Surrogate-model predictions for materials that may not exist.

With ML-DD-r2SCANH with spin-orbit coupling, we obtain for FrH (P63/mmc) an estimated band gap of 4.2 eV.